Estimated by a model fitted to DFT

film of bcc W(110) on SrSn(001) by ML-predicted r2SCAN+rVV10 → work of separation per unit area 2.03 J/m2
I4/mmm KAgO(110) on Cmcm Ta3N5(001) by ML-predicted r2SCAN+rVV10 → work of separation per unit area 1.79 J/m2
anti-anatase-structured Mo2N(001) covered by Ir(111) by ML-predicted r2SCAN+rVV10 (remark: this method has passed no lab check, and failed one on pairs that react) → interface separation energy 4.17 J/m2
film of LaCu2(10-10) on MgF2(100) by ML-predicted r2SCAN+rVV10 (remark: this method failed a lab check: work of separation) → work of separation per unit area 0.53 J/m2